Estimates for ideal, clean interfaces

Rh(100)/LaRu$_2$(110) junction / ML-estimated r²SCAN+rVV10 / separation work: 4.66 J/m^2
Fm-3m TbTe(100) on P6/mmm YGa2(0001) / ML-estimated r²SCAN+rVV10 / separation work: 1.52 J/m^2
CaTi$_2$O$_4$(021)/TaP(101) junction / ML-estimated r²SCAN+rVV10 / separation work: 2.84 J/m^2
CaMoO$_4$(001)/Bi$_2$Te$_3$(0001) junction / ML-estimated r²SCAN+rVV10 / separation work: 0.25 J/m^2